crystal; theory; result
Ge/GaP0.0625As0.9375 heterojunction, strained to GaAs (001); ML-HSE06 + spin-orbit coupling; estimated bandgap of GaAs0.9375P0.0625 1.35 eV
Ge0.4375Si0.5625/MgS heterojunction, strained to Ge (110); ML-HSE06 + spin-orbit coupling; estimated bandgap of MgS 4.41 eV
GaSb0.0625As0.9375/Si heterojunction, strained to Al0.875Ga0.125As (110); ML-HSE06 + spin-orbit coupling; estimated bandgap of Si 0.85 eV
GaAs/GaP0.5625As0.4375 heterojunction, strained to In0.3125Al0.6875P (001); ML-HSE06 + spin-orbit coupling; estimated bandgap of GaAs0.4375P0.5625 1.88 eV